# Estimates from a network trained on simulations for known or invented materials

We ran ML-r²SCAN on Ti8Al3B8C (Pmmm) and found that its elastic shear modulus is 175 GPa.